Approximate values: calculated results with some random noise added.

Checked the approximate HSE06 hybrid DFT binding energy of the complex for (F$_{\mathrm{O}}$-Y$_{\mathrm{Hf}}$)$^{2-}$ formed from F$_{\mathrm{O}}^{-}$ + Y$_{\mathrm{Hf}}^{-}$ (positive if bound) for the complex formed by a substitutional F impurity at the O site and a substitutional Y impurity at the Hf site in hafnon (HfSiO$_{4}$) (remark: the host may rearrange around F_O–Y_Hf(-2); the host may rearrange around F_O(-1)) and got -0.24 eV.
Using approximate r2SCAN meta-GGA, we find that the binding energy of the complex for (Zr$_{\mathrm{In}}$-O$_{\mathrm{i}}$)$^{+}$ formed from Zr$_{\mathrm{In}}^{+}$ + O$_{\mathrm{i}}^{0}$ (positive if bound) for the complex formed by a substitutional Zr impurity at the In site and an O interstitial in bixbyite In$_{2}$O$_{3}$ is 0.86 eV.
As for a vacancy of O next to a vacancy of Zr in HfZrO4 (Pc, an ordered alloy) (remark: v_O–v_Zr(-6) may not be converged; v_Zr can rearrange into a lower defect), the binding energy of the complex for Fermi energy at the conduction band edge (positive if bound) with approximate HSE06 hybrid DFT comes out at -0.6 eV.
Here the binding energy of the complex for (V$_{\mathrm{In}}$-V$_{\mathrm{O}}$)$^{3+}$ formed from V$_{\mathrm{In}}^{+}$ + V$_{\mathrm{O}}^{2+}$ (positive if bound) for an indium–oxygen divacancy in bixbyite In$_{2}$O$_{3}$ (remark: the host may rearrange around v_In–v_O(+3); the host may rearrange around v_In(+1)) is given by approximate HSE06 hybrid DFT as 0.6 eV.
According to approximate HSE06 hybrid DFT, the binding energy of the complex for (Ga$_{\mathrm{Ge}}$-P$_{\mathrm{Ge}}$)$^{0}$ formed from Ga$_{\mathrm{Ge}}^{-}$ + P$_{\mathrm{Ge}}^{+}$ (positive if bound) for the complex formed by Ga on a lattice site and P on a lattice site in diamond-cubic Ge (Fd-3m) equals 0.7 eV.
Approximate r2SCAN meta-GGA binding energy of the complex for (Ge$_{\mathrm{Zr}}$-Ti$_{\mathrm{Zr}}$)$^{+}$ formed from Ge$_{\mathrm{Zr}}^{+}$ + Ti$_{\mathrm{Zr}}^{0}$ (positive if bound) for the complex formed by a substitutional Ge impurity at the Zr site and a substitutional Ti impurity at the Zr site in monoclinic ZrO$_{2}$ (P2$_{1}$/c): about 0.80 eV.
The approximate HSE06 hybrid DFT binding energy of the complex for Fermi energy at the conduction band edge (positive if bound) for the complex formed by a substitutional F impurity at the O site and interstitial H in bixbyite Y$_{2}$O$_{3}$ is -0.69 eV.
In the case of the complex formed by a substitutional N impurity at the O site and a substitutional Sr impurity at the La site in hexagonal La$_{2}$O$_{3}$ (remark: the host may rearrange around N_O–Sr_La(+1); the host may rearrange around N_O(+2)), the binding energy of the complex for (N$_{\mathrm{O}}$-Sr$_{\mathrm{La}}$)$^{+}$ formed from N$_{\mathrm{O}}^{2+}$ + Sr$_{\mathrm{La}}^{-}$ (positive if bound) from approximate r2SCAN meta-GGA is 0.70 eV.
Approximate HSE06 hybrid DFT predicts the binding energy of the complex for Fermi level at the host's own trapped hole's level (positive if bound) for the complex formed by a substitutional P impurity at the Ge site and a substitutional P impurity at the Ge site in α-quartz GeO$_{2}$ to be about -1.5 eV.
If you need the binding energy of the complex for (C$_{\mathrm{O}}$-Nb$_{\mathrm{Zr}}$)$^{5+}$ formed from C$_{\mathrm{O}}^{4+}$ + Nb$_{\mathrm{Zr}}^{+}$ (positive if bound) for the complex formed by a substitutional C impurity at the O site and a substitutional Nb impurity at the Zr site in baddeleyite (ZrO$_{2}$) (remark: the host may rearrange around C_O–Nb_Zr(+5); C_O–Nb_Zr(+5) may not be converged; the host may rearrange around C_O(+4)), approximate HSE06 hybrid DFT gives about -0.5 eV.
